Formula  Functional  Rigid work of separation [J m-2]
single-layer GeS on a Pt3Sn(111) electrode  ML-r2SCAN+rVV10  1.75